Calculated results with some random noise added

- zircon-type ZrSiO4, Pt hopping between interstitial positions, charge state +2: approximate HSE06 migration barrier along [0 0 1] 1.13 eV
- diamond cubic Si (Fd-3m), As on Si's site next to S on Si's site: approximate HSE06 association energy (energy released on pairing) for neutral defects 1.25 eV
- α-quartz germania, Cu hopping between interstitial positions, charge state +2, unpaired electrons: 1: approximate r²SCAN migration barrier along [0 0 1] 0.52 eV
- alpha-aluminum oxide (R-3c), Ge_Al center: approximate HSE06 (remark: some electrons of Ge_Al(-3) may be the host's own) (−1/−3) level relative to the valence band maximum 7.55 eV
- α-quartz silica, vanadium hopping between interstitial positions, charge state +2, unpaired electrons: 3: approximate HSE06 migration barrier along [0 0 1] 0.58 eV
- β-gallium(III) oxide, Si_Ga-Li_Ga pair: approximate HSE06 (+1/0) level relative to the valence band maximum 1.13 eV
- HfO2 (Pca21), Sr on Hf's site next to a vacancy of O: approximate HSE06 association energy (energy released on pairing) for Sr_Hf′′ + V_O′′ ⇌ (Sr_Hf–V_O)′′′′ -0.08 eV
- zinc-blende ZnSe, W hopping between interstitial positions, charge state +1, unpaired electrons: 1: approximate r²SCAN (remark: The search reached its limit of time before it had tried every likely hop, so a lower path is likelier than usual; If the spin changes on the way, to 3 unpaired electrons, the barrier in r2SCAN could be as low as 0.72 eV) 3D migration barrier 1.15 eV
- wurtzite aluminum nitride (P63mc), V_Al-Zr_Al pair: approximate HSE06 (+2/+1) level relative to the valence band maximum 0.5 eV
- rhombohedral yttrium oxyfluoride, N hopping between interstitial positions, charge state -3: approximate r²SCAN (remark: In r2SCAN a form with the displaced host atom further from the guest, or the host further rearranged, lies up to 0.5 eV below the lowest compact form; In r2SCAN the search met a form with two or more host atoms on other elements' sites, 1.3 eV under the path's top) migration energy in the (0 0 1) plane 2.07 eV
- 4H-silicon carbide (P63mc), O_i-Al_Si pair: approximate HSE06 (−1/−3) level relative to the valence band maximum 3.09 eV
- cubic carbon (Fd-3m), Sn_C-Al_C pair: approximate HSE06 association energy (energy released on pairing) for Fermi level at the conduction band minimum -1.77 eV
- baddeleyite (zirconium dioxide), Si_Zr-Cl_O pair: approximate HSE06 (remark: the host may rearrange around Cl_O–Si_Zr(+3)) association energy (energy released on pairing) for Cl_O^{••} + Si_Zr^{•} ⇌ (Cl_O–Si_Zr)^{•••} 1.42 eV
- monoclinic IGZO (P2/m), V_O-Sn_Ga pair, alloy with ordered site occupancy: approximate HSE06 association energy (energy released on pairing) for neutral defects 0.73 eV
- zinc-blende InP (F-43m), Cd on In's site next to Cd on In's site: approximate HSE06 (remark: the host may rearrange around Cd_In–Cd_In(+1)) association energy (energy released on pairing) for Fermi level at the valence band maximum 0.41 eV
- wurtzite gallium nitride, S_N-S_N pair: approximate HSE06 association energy (energy released on pairing) for Fermi level at the valence band maximum -0.33 eV